Machine-learning estimates for possibly hypothetical materials:

Task: estimate the ML-r2SCAN meta-GGA result for CeMn2B6 (Immm).
Answer: bulk modulus B0 211 GPa

Task: estimate the ML-DFT (PBEsol) result for Y2PdAu3Al4 (P-4m2).
Answer: bulk modulus B0 118 GPa

Q: What does ML-r2SCAN meta-GGA give for SrTi2Fe (P4/mmm)?
A: The bulk modulus B0 is 48.7 GPa.

Q: What does ML-r2SCAN meta-GGA give for NiCu5In2 (P4/mmm)?
A: The bulk modulus B0 is 136 GPa.